Hf2CoO4 in No. 74 / ML-r2SCAN+U / G 57 GPa
Sn(100) on Ta2O5(100) / ML-r2SCAN+rVV10 (remark: this method failed a lab check) / separation work 0.46 J m⁻²